Estimated by a model fitted to DFT

| Crystal | Space group | System | Theory | Remark | Result |
|---|---|---|---|---|---|
| HfO2 | Pca21 | N atom occupying an O site next to Sc at a Hf site | ML-predicted HSE06 | - | binding energy of the +4 complex 1.57 eV |
| silicon | - | nearest-neighbour pair of an extra Ni atom between lattice sites and an extra H atom between lattice sites | estimated HSE06 | shallow levels aren't counted | transition level above valence band (+1/-1) 0.63 eV |
| 4H-SiC | P63mc | interstitial N beside Ti at a C site | surrogate HSE06 | - | binding energy when E_F lies at the conduction band's bottom 0.79 eV |
| monoclinic ZrO2 | - | H_i defect adjacent to a single S atom replacing O | estimated HSE06 | - | charge-conserving binding energy for S_O(+4) + H_i(+1) → S_O–H_i(+5) -0.3 eV |